| formula | theory | remark | work of separation per unit area [J/m²] |
|---|---|---|---|
| α-Ge3N4 (10-10)/half-Heusler LiAlSi (110) interface | ML-r2SCAN+rVV10 | this method failed a lab check | 2.35 |